Rough figures, taken from calculations and perturbed at random

When the Te vacancy in the first coordination shell of a single Te vacancy in zinc-blende CdTe (space group F-43m) is calculated with approximate HSE06, the position of the +2/0 level above the VBM is 0.93 eV. We ran approximate HSE06 on the 1NN complex of substitutional N on the O site with Ta on the Hf sublattice in monoclinic HfO2 (space group P21/c) (remark: the host may rearrange around N_O–Ta_Hf(+5)) and found that its thermodynamic charge transition level (+5/+3) from the valence band is 0.94 eV.